Estimated by a model fitted to DFT

{"formula": "cubic diamond (carbon)", "case": "complex formed by a substitutional Sn impurity and a substitutional Bi impurity", "xc": "estimated HSE06", "pair binding energy (neutral defects, positive if bound) [eV]": -1.32}
{"formula": "gallium nitride", "case": "complex formed by a C interstitial defect and N-site Te", "xc": "ML-predicted HSE06", "pair binding energy (Fermi energy at the valence band edge, positive if bound) [eV]": -1.12}
{"formula": "CuAu-I ordered In0.5Ga0.5As", "sg": "P-4m2, no. 115", "case": "complex formed by In-site Si and In-site Sc, long-range-ordered alloy", "xc": "ML-HSE06", "pair binding energy (Sc_In⁰ + Si_In⁺¹ → (Sc_In–Si_In)⁺¹, positive if bound) [eV]": -0.02}
{"formula": "wurtzite BeO", "sg": "P63mc", "case": "Li on Be's site next to Si on O's site", "xc": "surrogate HSE06", "pair binding energy (neutral defects, positive if bound) [eV]": 3.81}
{"formula": "aluminum nitride", "case": "complex formed by Al-site La and Al-site Ca", "xc": "surrogate HSE06", "pair binding energy (Ca_Al⁰ + La_Al⁺¹ → (Ca_Al–La_Al)⁺¹, positive if bound) [eV]": 0.31}
{"formula": "monoclinic hafnium oxide", "sg": "P21/c, no. 14", "case": "complex formed by a vanadium interstitial defect and Hf-site K", "xc": "ML-HSE06", "pair binding energy (K_Hf⁻³ + vanadium_i⁰ → (K_Hf–vanadium_i)⁻³, positive if bound) [eV]": 0.54}
{"formula": "beta-gallium oxide", "case": "complex formed by Ga-site Ni and Ga-site Ge", "xc": "surrogate HSE06", "pair binding energy (Ge_Ga⁺¹ + Ni_Ga⁻¹ → (Ge_Ga–Ni_Ga)⁰, positive if bound) [eV]": 0.4}
{"formula": "β-silicon nitride", "sg": "P63/m, no. 176", "case": "complex formed by Si-site Zr and N-site Se", "xc": "estimated HSE06", "pair binding energy (Se_N⁺¹ + Zr_Si⁰ → (Se_N–Zr_Si)⁺¹, positive if bound) [eV]": 0.04}
{"formula": "monoclinic zirconia", "case": "complex formed by Zr-site Zn and Zr-site Sc", "xc": "estimated HSE06", "pair binding energy (Fermi energy at the conduction band edge, positive if bound) [eV]": -0.25}
{"formula": "alpha-quartz silica", "sg": "P3221, no. 154", "case": "complex formed by Si-site Sn and Si-site Be", "xc": "ML-predicted HSE06", "pair binding energy (Be_Si⁻² + Sn_Si⁰ → (Be_Si–Sn_Si)⁻², positive if bound) [eV]": 0.3}
{"formula": "germanium", "case": "complex formed by a lattice vacancy and a substitutional Te impurity", "xc": "ML-estimated HSE06", "pair binding energy (Te_Ge⁺² + V_Ge⁻³ → (Te_Ge–V_Ge)⁻¹, positive if bound) [eV]": 2.42}
{"formula": "2H-tungsten disulfide", "case": "complex formed by W-site Ta and W-site Al", "xc": "ML-estimated HSE06", "pair binding energy (neutral defects, positive if bound) [eV]": -0.21}